Machine-learning estimates, not calculations

We ran surrogate r2SCAN+rVV10 on iridium (111) on a bismuth oxyselenide (112) substrate (remark: this method failed a lab check: work of separation) and found that its work of separation is 1.57 J/m².